Machine-learning estimates, not calculations

At the surrogate r2SCAN level, Ni on interstitial sites, q = +3 in HfO2 (monoclinic) shows a migration enthalpy of 3.55 eV.
According to estimated r2SCAN, Sr migration by the vacancy mechanism in ZrO2 (P42/nmc) (tetragonal, on Zr's site, paired with a vacancy of Zr, charge -6) has a migration barrier of 3.12 eV.
According to ML-estimated HSE06, In migration by the interstitial mechanism in ZnO (P63mc) (wurtzite, charge +3) has an energy barrier for diffusion (excluding formation) of 1.13 eV.
According to ML-estimated r2SCAN, diffusing Ta interstitials in charge state +2 in θ-Al2O3 has a migration enthalpy of 1.4 eV.
According to ML-predicted r2SCAN, diffusing Se interstitials in the 0 charge state in In0.5Ga0.5As, with In and Ga in alternate (001) planes (the real alloy is mostly random) has a diffusion barrier of 0.56 eV.
At the estimated HSE06 level, interstitially diffusing Pt, q = +1 in CdTe (zinc-blende) shows a migration energy of 0.49 eV.
At the ML-estimated r2SCAN level, Zn migration by the interstitial mechanism in Cu2O (Pn-3m) (cuprite, charge +2) shows an energy barrier for diffusion (excluding formation) of 0.32 eV.
According to ML-r2SCAN, Cd_In with a neighbouring V_In in charge state -4 in In2O3 (bixbyite) has an energy barrier for diffusion (excluding formation) of 2.09 eV.
At the estimated HSE06 level, mobile interstitial W in the +1 charge state in Si (diamond-cubic) shows a migration energy of 1.88 eV.
According to estimated r2SCAN, mobile interstitial Ta in charge state +2 in ZrSiO4 (zircon-type) has a migration enthalpy of 0.53 eV.
According to estimated r2SCAN, the Ca interstitial in the +2 charge state in YF3 (orthorhombic) has a diffusion barrier of 1.57 eV.
At the surrogate r2SCAN level, Mo(i)(+6) in anatase TiO2 shows a rate-limiting migration barrier of 2.27 eV.
According to estimated r2SCAN, Nb(Ge) diffusing via V(Ge) in charge state 0 in germanium has an energy barrier for diffusion (excluding formation) of 1.36 eV.
According to ML-predicted HSE06, interstitial Ta, q = +3 in La2O3 (hexagonal) has a hopping barrier for long-range diffusion of 1.78 eV.
At the ML-predicted r2SCAN level, As migration by the vacancy mechanism in TiC (Fm-3m) (rock-salt, on Ti's site, paired with a vacancy of Ti) shows a migration barrier of 4.77 eV.
At the surrogate r2SCAN level, Mn atom at an interstitial site in the +4 charge state in GeO2 (P3121) (α-quartz) shows a hopping barrier for long-range diffusion of 0.78 eV.
According to ML-estimated r2SCAN, the +1 state of Ta_Be + V_Be complex in BeO (P63mc) (wurtzite) has a migration barrier of 3.22 eV.
At the estimated r2SCAN level, vacancy-mediated As diffusion in CaF2 (Fm-3m) (fluorite-type, on Ca's site, paired with a vacancy of Ca, charge +1) shows a migration enthalpy of 2.39 eV.
At the surrogate HSE06 level, interstitial Ge diffusion in SnO2 (P42/mnm) (rutile, charge +2) shows a long-range migration barrier of 1.1 eV.
At the ML-predicted r2SCAN level, vacancy-mediated Cu_Si (V_Si partner) in charge state +1 in SiC (4H) shows a migration energy of 4.05 eV.
At the ML-r2SCAN level, N_i, q = 0 in BAs (F-43m) (zinc-blende) shows a kinetic barrier to long-range diffusion of 1.5 eV.
At the ML-r2SCAN level, the 0 state of Sb atom at an interstitial site in ZnTe (F-43m) (zinc-blende) shows a migration energy of 0.58 eV.
At the ML-r2SCAN level, Nb_Y + V_Y complex in charge state -2 in Y2O3 (bixbyite) shows a migration barrier of 3.19 eV.
At the estimated HSE06 level, In migration by the interstitial mechanism in ZnSe (F-43m) (zinc-blende, charge +1) shows a kinetic barrier to long-range diffusion of 1 eV.